# Values estimated by a neural network for possibly hypothetical materials (not first-principles results)

1. O-terminated diamond(100) covered by PtSb: ML-r2SCAN energy per unit interface area -0.82 J m-2
2. Ca₂Ni₃O₈ (calcium nickel oxide) in C2/m, no. 12, (310)-oriented surface: an ML model of the study of adsorption in HSE06 (starting from r²SCAN's structures) energy of adsorption of OH from the Heyd–Scuseria–Ernzerhof (HSE06) functional 0.13 eV